Estimates for ideal, clean interfaces

CuPd(110) on B-ended ScB2(0001) (aluminium diboride structure) by ML-estimated r²SCAN+rVV10 (remark: this method has passed no lab check, and failed one on pairs that react) → work of separation W<sub>sep</sub> 4.3 J/m2
Al(001) in contact with N-terminated Ti<sub>3</sub>AlN(111) by ML-estimated r²SCAN+rVV10 (remark: this method has passed no lab check, and failed one on pairs that react) → work of separation W<sub>sep</sub> 2.4 J/m2
C2/m TaSb2(20-1) on Pm-3m BaMoO3(100) by ML-estimated r²SCAN+rVV10 → work of separation W<sub>sep</sub> 1.1 J/m2
bcc W(100)/fcc Ni(111) stack by ML-estimated r²SCAN+rVV10 → work of separation W<sub>sep</sub> 5.4 J/m2